{"compound": "ordered Na0.5Li0.5Ta3O8", "space_group": "P-3", "system": "Na_Ta–Ta_Na double antisite, charge: 0", "method": "ML-DFT (r2SCAN)", "antisite pair formation energy (nearby sites) [eV]": 3.3}
{"compound": "Nb2K3GeS12", "space_group": "P-1", "method": "ML-r2SCAN+rVV10", "estimated Eg [eV]": 1.5}
{"compound": "TlRb4F5", "space_group": "I4", "system": "T = 300 K", "method": "ML-DFT (r2SCAN)", "monoisotopic lattice thermal conductivity [W/m-K]": 0.9}
{"compound": "Na3FrH4", "space_group": "I4/mmm", "method": "ML-DFT (r2SCAN)", "electron effective mass [m0]": 0.5}
{"compound": "GaAsSb (Sb fraction 0.3125)/CdMgSe (Cd fraction 0.8125), strained to InP (110)", "method": "ML-HSE06 with spin–orbit coupling", "remark": "this method failed a lab check", "CBM of the second layer relative to the first layer [eV]": -0.1}
{"compound": "BiTi6N", "space_group": "R-3m", "method": "ML-hybrid DFT (HSE06)", "estimated Eg [eV]": 0.0}
{"compound": "PtCoKF6", "space_group": "P4_2nm", "method": "ML-hybrid DFT (HSE06)", "estimated Eg [eV]": 3.5}
{"compound": "Ru8Sn2Ag4ZnAl9Y6", "space_group": "P-4m2", "method": "ML-DFT (r2SCAN)", "unscreened plasma frequency [eV]": 3.3}
{"compound": "Fe5ScGe3", "space_group": "P4/mmm", "method": "ML-DFT (r2SCAN)", "shear elastic modulus [GPa]": 48}
{"compound": "MnSi2W3Au", "space_group": "P-3", "method": "ML-DFT (r2SCAN)", "estimated Eg [eV]": 0.0}
{"compound": "amorphous SiO2/HfO2 with an oxide layer of 75% Ge and 25% Pa", "method": "ML-DFT (r2SCAN)", "remark": "a learned potential made the glass; this method failed a lab check; the HfO2 is largely crystalline", "ΔVth [V]": -0.13}
{"compound": "YF3(010) covered by La(001)", "method": "ML-r2SCAN+rVV10", "remark": "this method failed a lab check", "work of separation W_sep [J m-2]": 0.7}
{"compound": "amorphous HfO2 covered by HfNi, with 4.5 interfacial O atoms per nm²", "method": "ML-DFT (r2SCAN)", "remark": "a learned potential made the glass; this method failed a lab check", "effective work function (EWF) [eV]": 3.7}
{"compound": "amorphous silicon lanthanum magnesium oxynitride (La/(Si+La+Mg) = 0.29, Mg/(Si+La+Mg) = 0.15, N/(N+O) = 0.17)", "method": "an ML model of a learned potential", "ρ [g cm⁻³]": 4.0}
{"compound": "Zr(0001) on GeO2(110) (rutile structure)", "method": "ML-r2SCAN+rVV10 with HSE06 band edges", "Ec − EF at the interface [eV]": 0.4}
{"compound": "BiCu3Pt4", "space_group": "I4/mmm", "method": "ML-DFT (r2SCAN)", "unscreened plasma frequency [eV]": 5.0}
{"compound": "In12Tl3LaS20", "space_group": "C2/m", "system": "(112) surface", "method": "ML-r2SCAN+rVV10", "IP [eV]": 5.6}
{"compound": "CrInMn3O6", "space_group": "R-3c", "method": "ML-r2SCAN+U", "electron effective mass [m0]": 0.4}
{"compound": "LaPt5 on diamond(110)", "method": "ML-DFT (r2SCAN)", "specific interface energy γi [J m-2]": 4.4}
{"compound": "amorphous HfO2 covered by W3Ta, with 4.5 interfacial O atoms per nm²", "method": "ML-DFT (r2SCAN)", "remark": "a learned potential made the glass", "work of adhesion Wad for rigid separation [J m-2]": 3.4}
{"compound": "ordered K0.75Rb0.25EuMo2O8", "space_group": "P2/c", "method": "ML-DFT (r2SCAN)", "shear elastic modulus [GPa]": 22}
{"compound": "film of WRh3 on Cd2SeTe(001)", "method": "ML-r2SCAN with HSE06 band edges", "remark": "this method failed a lab check", "Ec − EF at the interface [eV]": 0.2}
{"compound": "AlAu4Ti3", "space_group": "Cmme", "method": "ML-DFT (r2SCAN)", "average linear thermal expansion coefficient at room temperature [10⁻⁶/K]": 13}
{"compound": "nickel monosilicide", "space_group": "Pm-3m", "system": "Ni_Si–Si_Ni double antisite, charge: 0", "method": "ML-DFT (r2SCAN)", "antisite pair formation energy (nearby sites) [eV]": 0.8}